- Zn4CoO6 (R-3c, #167): ML-r2SCAN+rVV10 rigidity modulus 57 GPa
- Rb2CuAsO4 (P21/m), (001) surface: ML-r2SCAN E_vac − E_VBM 3.30 eV
- Sr3MoO6 (P21/c), (111) surface: ML-r2SCAN+rVV10 E_vac − E_VBM 5.19 eV
- film of ZrCu5 on c-BN(110): ML-r2SCAN with HSE06 band edges (remark: this method failed a lab check) n-type Schottky barrier 2.92 eV
- SbO2F (C2/c): ML-r2SCAN average electron effective mass 0.41 mₑ
- germanium zirconium aluminum oxide glass (Zr/(Ge+Zr+Al) = 0.33, Al/(Ge+Zr+Al) = 0.33): ML-r2SCAN+rVV10 (remark: a learned potential made the glass) modulus of elasticity 114 GPa
- Rb3Nd4Al2FeO12 (R-3c, #167): ML-HSE06 (remark: 4f levels left out) estimated E_gap 3.76 eV
- YIn7N8 (Cm): ML-r2SCAN mean linear CTE at room temperature 3.6 10⁻⁶/K
- Ba(110) on ZrSi2(001) (C49 structure): ML-r2SCAN+rVV10 (remark: this method failed a lab check) work of separation 1.72 J/m^2
- Ag2ScTcO6 (P21/c, #14): ML-r2SCAN+U bulk modulus B 148 GPa
- LaZrRh (P-62m, #189): ML-r2SCAN estimated E_gap 0.00 eV
- TaIr on 4H-SiC(000-1): ML-r2SCAN with HSE06 band edges (remark: this method failed a lab check) n-type Schottky barrier 1.04 eV
- LiNaTe (Pnma, #62), Li self-interstitial (Li_i): ML-HSE06 (remark: further charges may be stable) charge-state transition level (+/0) referenced to the VBM 3.06 eV
- platinum tetrafluoride (100) (Fdd2) with a cadmium(0001) (P63/mmc) overlayer: ML-r2SCAN+rVV10 with HSE06 band edges (remark: this method failed a lab check) n-type Schottky barrier 1.37 eV
- iridium(111)/sodium tantalate (010) (orthorhombic perovskite type) stack: ML-r2SCAN+rVV10 with HSE06 band edges n-type Schottky barrier 0.99 eV
- amorphous As32Si24Sb9Te29Se6: ML-r2SCAN+D3 (remark: a learned potential made the glass) formation energy per atom (ΔEf) 0.03 eV/atom
- BaAs2O6 (P63/mcm, #193), (10-12) slab: ML-r2SCAN E_vac − E_VBM 6.99 eV
- CsSr4YAs4 (Pmc21, #26): ML-HSE06 ε_inf 6.49
- indium arsenide (110) (F-43m) with an YCu5(10-10) (P6/mmm) overlayer: ML-r2SCAN+rVV10 (remark: this method failed a lab check) work of separation 1.89 J/m^2
- PdWO4 (I41md, #109): ML-HSE06 estimated E_gap 1.73 eV
- ScH2SBr3 (Pmn21, #31): ML-r2SCAN+rVV10 formation energy -1.18 eV/atom
- Nd3Te2 (Pnma, #62): ML-r2SCAN formation energy -1.36 eV/atom
- Li2HoAl5C5 (R-3m, #166): ML-r2SCAN bulk modulus B 139 GPa
- β-Ga2O3/β-Al1.25Ga0.75O3 on β-Al0.75In0.25GaO3(010): an ML model of a dielectric-dependent hybrid with spin–orbit coupling (remark: this method failed a lab check) conduction band lineup (β-Al1.25Ga0.75O3 measured from β-Ga2O3) 1.29 eV